{"formula": "trigonal FePdRh3", "sg": "P-3m1", "xc": "ML-r2SCAN", "ε2 at 633 nm": 29.0}